Machine-learned estimates follow: all values approximate what the named method would give, and none is a calculation or measurement. Some random noise has been added.

The short answer is that the ML-estimated HSE06 defect binding energy (pair and separate parts all uncharged, positive means bound) for a defect pair in β-Ga2O3 with a single Cr interstitial next to the Nb_i defect is about 1.0 eV.
Here the interfacial work of separation for the interface between Cu(111) and Ni2Si(210) (Co2Si structure) containing Cr impurities at 6.4e14 cm⁻² (remark: not checked against measurements) is given by ML-estimated r2SCAN as 2.5 J/m².
Q: What is the ML-estimated r2SCAN solute segregation energy (energy with the dopant at its preferred interface site less that with it in the semiconductor) for the TaSi2/Ge(110) heterointerface hosting a substitutional Ga atom (remark: an idealized interface)? A: -0.17 eV.
The segregation energy (dopant energy at the best interface site minus that inside the semiconductor) that ML-estimated r2SCAN assigns to Bi on the Si sublattice at an interface site in the NiSi (MnP type)/SiGe(001) stack (remark: an idealized interface) is about -1.48 eV.
Going by ML-estimated HSE06, the interstitial binding energy (relative to the existing neutral cluster and a distant neutral interstitial, positive if bound) for silicon containing one Ti atom in an interstitial position attached to a cluster of one Sn substituted next to a vacancy should be 2.56 eV.
For a system consisting of the vacancy-centred N2MgV cluster in germanium (remark: all defects neutral), the ML-estimated HSE06 total vacancy-dopant binding energy is about 4.9 eV.
With exchange and correlation described by ML-estimated HSE06, the binding energy (drop in energy from two distant neutral defects to one neutral pair) for interstitial C and the W-on-Si substitution in adjacent positions in the SiGe lattice is 2.8 eV.
For the pair binding strength (energy by which the neutral pair lies below its separate neutral constituents) of the first-neighbour pair formed by a single Ba atom replacing Ge and the Co interstitial in SiGe, ML-estimated HSE06 yields 2.3 eV.
Our ML-estimated r2SCAN estimate of the segregation energy (dopant energy at the best interface site minus that inside the semiconductor) for Se occupying one Ge site at the interface that Ge(110) forms with Zr5Si3 (remark: an idealized interface) is -2.7 eV.
Note that the ML-estimated r2SCAN bulk-to-interface segregation energy for a single Mo interstitial where amorphous Si0.9Ge0.1O2 meets Si(001) (remark: an idealized interface; a learned potential made the glass) is -0.6 eV.
For a system consisting of the Ag(111)/Ca-ended CaSnO3(010) (orthorhombic perovskite structure) interface after the addition of N at 5.3 atoms per nm² (remark: not checked against measurements), the ML-estimated r2SCAN impurity-modified work of separation is 0.1 J/m².
